| Crystal | Theory | Remark | Gravimetric density [g/cc] |
|---|---|---|---|
| a-Si0.77Al0.23O1.75N0.09 | ML-r2SCAN+rVV10 | a learned potential made the glass | 2.37 |
| a-Se92P8 | ML-r2SCAN+rVV10 | a learned potential made the glass | 4.06 |
| a-Se73Sb22Ga5 | ML-r2SCAN+rVV10 | a learned potential made the glass | 4.89 |
| amorphous Bi60Si40 oxide | ML-r2SCAN+rVV10 | a learned potential made the glass | 6.55 |
| amorphous W57Hf30Si13 oxide | ML-r2SCAN+rVV10 | a learned potential made the glass | 5.78 |
| a-Sb58Te34As8 | ML-r2SCAN+rVV10 | a learned potential made the glass | 6.00 |
| a-Ta2O5-TeO2-SnO2 (39.4 mol% TeO2 and 14.6 mol% SnO2, balance Ta2O5) | ML-r2SCAN+rVV10 | a learned potential made the glass | 6.86 |
| amorphous Bi2O3-doped SiO2 (19 mol% Bi2O3) | ML-r2SCAN+rVV10 | a learned potential made the glass | 4.50 |